Wherever a method is named below, the value is a machine-learned estimate of what it would give, not a calculation or measurement. Some random noise has been added.

As for a substitutional S atom placed at the ZrGe (FeB type)-on-Si(111) interface (remark: an idealized interface), the segregation energy (energy change on moving the dopant from inside the semiconductor to its most stable interface site) with ML-predicted r2SCAN comes out at about -3.0 eV.
The table lists the ML-predicted HSE06 association energy (energy released on pairing, with all species neutral) for the nearest-neighbour pair of one Si atom in place of a host B atom and Co at a site normally held by B in BAs (F-43m) as 0.6 eV.
Checked the ML-predicted r2SCAN segregation energy for Al substituting for Si at the buried interface of La3In-covered SiGe(110) (remark: an idealized interface) and got about -1.16 eV.
At the ML-predicted r2SCAN+rVV10 level, the interfacial work of separation for Ir(111) in contact with CaSnO3(001) (orthorhombic perovskite structure) across an interface containing 10.1 atoms of H per square nanometre (remark: this method failed a lab check: a work of adhesion's change between two substrates) is 0.80 J/m2.
Turning to one Ru atom in place of a host Si atom as a nearest neighbour of a vacancy on the Si sublattice in SiGe, the ML-predicted HSE06 defect binding energy (pair and separate parts all uncharged, positive means bound) amounts to 0.7 eV.
